This document contains no calculations or measurements, only machine-learned estimates of what each named method would give. Some random noise has been added.

Surrogate HSE puts the E_b (isolated defects minus complex) for neutral pair from neutral constituents for Cu on Si's site next to Ge on Si's site in diamond cubic Si (Fd-3m) at about 0.17 eV.
The segregation energy (minimum dopant energy over interface sites minus its energy within the semiconductor) obtained with surrogate r²SCAN for a single Cl interstitial at the interface between ZrSi (FeB type) and Ge(111) (remark: an idealized interface) is -3.1 eV.
Within surrogate HSE, the Eb for neutral defects (positive means attraction) for the S–B complex (S_O–B_i) in indium gallium zinc oxide (InGaZnO4) (P2/m, atomically ordered alloy) comes to -0.3 eV.
The surrogate HSE overall cluster binding energy (all species neutral, positive when more stable than the fully separated parts) for the GaBV complex in Ge is about 0.8 eV.
[surrogate HSE] The Eb (neutral defects, isolated defects minus complex) for the Bi–Na complex (Bi_Si–Na_i) in diamond cubic Si (#227) is 0.50 eV.
With the surrogate HSE functional, the E_bind (neutral pair from neutral constituents, positive if bound) for Ca on Ge's site next to interstitial Li in zinc-blende SiGe (F-43m, an ordered alloy) works out to about 1.6 eV.
Here the segregation energy (dopant energy at the best interface site minus that inside the semiconductor) for one Ag atom in an interstitial position at the interface of Sn on Si(110) (remark: an idealized interface) is given by surrogate r²SCAN as -2.2 eV.
System: a vacancy whose nearest neighbours include one Sb and one Al in germanium; functional: surrogate HSE; overall cluster binding energy (all species neutral, positive when more stable than the fully separated parts): 2.6 eV.
Turning to the Sb-Mn pair (SbAl–MnLa) in rhombohedral perovskite LaAlO3, the surrogate HSE Eb (neutral pair from neutral constituents, positive = bound) amounts to 1.8 eV.
